Predictions of a model fitted to DFT (not calculations)

[ML-r2SCAN+rVV10] hexagonal HfB2(0001)/orthorhombic Ba3P4(100), fit 3 (remark: this method failed a lab check): separation work = 2.73 J/m²
[ML-r2SCAN] cubic elemental iron (No. 229), dilute limit of Sb doping: solution enthalpy referenced to the pure solute element = 0.76 eV
[ML-r2SCAN] monoclinic KGeAsO4·H2O (No. 14): predicted VBM–CBM gap = 4.28 eV
[ML-r2SCAN] Re3Y on an a-SiO2 substrate (remark: a learned potential made the glass; this method failed a lab check): effective metal work function = 3.35 eV
[ML-r2SCAN+U, with HSE06's ε∞] Sr2GdCu3O6 (P2): static εr = 13.8
[ML-r2SCAN+rVV10 with HSE06 band edges] Pm-3m SrMg(110) on P-1 HfZrO4(101) [baddeleyite (-101)] (remark: this method failed a lab check): φBn = 0.68 eV
[ML-r2SCAN+rVV10] orthorhombic Yb5P4Te (No. 71): plasma energy ħω_p = 1.48 eV
[ML-r2SCAN+rVV10 with HSE06 band edges] rhombohedral ZnSnO3(11-20)/tetragonal AgAlTe2(110) heterostructure: VBO (ZnSnO3 relative to AgAlTe2) = -2.66 eV
[ML-r2SCAN+rVV10] rhombohedral AuAs2Te2 (No. 166): formation enthalpy = 0.06 eV per atom
[ML-r2SCAN+rVV10] Si3As4 (P-43m), (110) surface: E_vac − E_VBM = 5.26 eV
[ML-r2SCAN, from the Fermi surface] hexagonal ScSnH (No. 187): mean plasma energy ħω_p = 4.22 eV
[ML-r2SCAN] (0001) trigonal Lu3CuO5 surface (No. 165), from the bulk band edges: E_vac − E_VBM = 4.91 eV